Machine-learning estimates, not calculations

Task: estimate the surrogate r²SCAN+rVV10 result for tetragonal strontium orthotitanate (001) covered by tetragonal zinc tin phosphide (100).
Answer: ideal work of separation (W_sep) 0.32 J m⁻²

Task: estimate the surrogate r²SCAN+rVV10 result for orthorhombic molybdenum digermanide (101) covered by orthorhombic zirconium monogermanide (010).
Answer: ideal work of separation (W_sep) 2.89 J m⁻²

Q: What does surrogate r²SCAN+rVV10 give for cubic strontium selenide (100) covered by cubic Ti3AlN (110) (remark: this method failed a lab check: work of separation)?
A: The ideal work of separation (W_sep) is 1.15 J m⁻².

Q: What does surrogate r²SCAN+rVV10 give for I41/amd YSi2(001) on P42/mnm IrO2(101)?
A: The ideal work of separation (W_sep) is 3.93 J m⁻².

Q: What does surrogate r²SCAN+rVV10 give for trigonal calcium iodide (0001) covered by cubic niobium carbide (100) (remark: this method failed a lab check: work of separation)?
A: The ideal work of separation (W_sep) is 0.35 J m⁻².

Task: estimate the surrogate r²SCAN+rVV10 result for Pm-3m TiRu(110) on Fddd RuAl2(111) (remark: this method failed a lab check: work of separation).
Answer: ideal work of separation (W_sep) 3.5 J m⁻²

Task: estimate the surrogate r²SCAN+rVV10 result for orthorhombic zinc monoarsenide (001) covered by hexagonal titanium (10-10) (remark: this method failed a lab check: work of separation).
Answer: ideal work of separation (W_sep) 3.06 J m⁻²

Q: What does surrogate r²SCAN+rVV10 give for orthorhombic Na2PtO2 (001) covered by orthorhombic RbO (011)?
A: The ideal work of separation (W_sep) is 0.63 J m⁻².

Task: estimate the surrogate r²SCAN+rVV10 result for Fd-3m Fe3O4(110) on Pnma LaLuO3(100) (remark: this method failed a lab check: work of separation).
Answer: ideal work of separation (W_sep) 2.45 J m⁻²

Q: What does surrogate r²SCAN+rVV10 give for Pm-3m CuAu3(111) on Fm-3m K2Te(111) (remark: this method failed a lab check: work of separation)?
A: The ideal work of separation (W_sep) is 0.57 J m⁻².

Task: estimate the surrogate r²SCAN+rVV10 result for hexagonal Nb3Se4 (10-10) covered by cubic TmIn3 (100).
Answer: ideal work of separation (W_sep) 1.45 J m⁻²

Q: What does surrogate r²SCAN+rVV10 give for rhombohedral lanthanum aluminate (0001) covered by cubic niobium (110) (remark: this method failed a lab check: work of separation)?
A: The ideal work of separation (W_sep) is 1.51 J m⁻².

Task: estimate the surrogate r²SCAN+rVV10 result for P-421c Pd4S(001) on Pnma Cr3C(011).
Answer: ideal work of separation (W_sep) 4.45 J m⁻²

Task: estimate the surrogate r²SCAN+rVV10 result for hexagonal tantalum diboride (10-11) covered by hexagonal magnesium diboride (10-11).
Answer: ideal work of separation (W_sep) 4.42 J m⁻²

Q: What does surrogate r²SCAN+rVV10 give for tetragonal InGaSb2 (112) [zincblende (110)] covered by cubic copper (100) (remark: this method failed a lab check: work of separation)?
A: The ideal work of separation (W_sep) is 1.68 J m⁻².

Q: What does surrogate r²SCAN+rVV10 give for cubic tantalum (111) covered by cubic MgAu (100)?
A: The ideal work of separation (W_sep) is 3.53 J m⁻².

Task: estimate the surrogate r²SCAN+rVV10 result for monoclinic zinc metavanadate (001) covered by cubic rhodium (111) (remark: this method failed a lab check: work of separation).
Answer: ideal work of separation (W_sep) 1.31 J m⁻²

Q: What does surrogate r²SCAN+rVV10 give for I4/mmm TiAl3(112) on P63/mmc Li3As(0001) (remark: this method failed a lab check: work of separation)?
A: The ideal work of separation (W_sep) is 0.94 J m⁻².

Q: What does surrogate r²SCAN+rVV10 give for Pbam Ca2SnO4(010) on Fm-3m NaCl(110)?
A: The ideal work of separation (W_sep) is 0.74 J m⁻².

Q: What does surrogate r²SCAN+rVV10 give for rhombohedral alumina (0001) covered by cubic FeNi3 (111) (remark: this method failed a lab check: work of separation)?
A: The ideal work of separation (W_sep) is 1.33 J m⁻².

Task: estimate the surrogate r²SCAN+rVV10 result for Fm-3m Ag(111) on P6/mmm NbB2(10-11).
Answer: ideal work of separation (W_sep) 2.05 J m⁻²

Q: What does surrogate r²SCAN+rVV10 give for Pm-3m SrZrO3(110) on Imma BaPbO3(100)?
A: The ideal work of separation (W_sep) is 2.95 J m⁻².

Q: What does surrogate r²SCAN+rVV10 give for Pnnm PtGe2(010) on R-3m PtCoO2(01-12)?
A: The ideal work of separation (W_sep) is 1.93 J m⁻².

Q: What does surrogate r²SCAN+rVV10 give for trigonal calcium iodide (0001) covered by orthorhombic niobium monoboride (001) (remark: this method failed a lab check: work of separation)?
A: The ideal work of separation (W_sep) is 0.33 J m⁻².

Task: estimate the surrogate r²SCAN+rVV10 result for a nickel monoaluminide (110) coating on Sr-terminated strontium hafnate (101) (remark: this method failed a lab check: a work of adhesion's change between two substrates).
Answer: separation work 1.31 J m⁻²

Q: What does surrogate r²SCAN+rVV10 give for P-31c Ti3O(0001) on R-3m PtCoO2(0001)?
A: The ideal work of separation (W_sep) is 8.54 J m⁻².

Task: estimate the surrogate r²SCAN+rVV10 result for cubic hafnium oxide (110) covered by tetragonal NbPd3 (112) (remark: this method failed a lab check: work of separation).
Answer: ideal work of separation (W_sep) 2.15 J m⁻²

Q: What does surrogate r²SCAN+rVV10 give for Immm V3B4(001) on F-43m InSb(110) (remark: this method failed a lab check: work of separation)?
A: The ideal work of separation (W_sep) is 2.25 J m⁻².

Task: estimate the surrogate r²SCAN+rVV10 result for cubic trinickel silicide (110) covered by cubic V3Ge (110).
Answer: ideal work of separation (W_sep) 5.56 J m⁻²

Q: What does surrogate r²SCAN+rVV10 give for orthorhombic zirconium monogermanide (010) covered by cubic tantalum (110)?
A: The ideal work of separation (W_sep) is 3.58 J m⁻².

Task: estimate the surrogate r²SCAN+rVV10 result for P41212 Ti5Si4(001) on Pn-3m SiC2N4(100) (remark: this method failed a lab check: work of separation).
Answer: ideal work of separation (W_sep) 2.21 J m⁻²

Q: What does surrogate r²SCAN+rVV10 give for tetragonal CZTS (100) covered by rhombohedral AgScO2 (0001)?
A: The ideal work of separation (W_sep) is 1.11 J m⁻².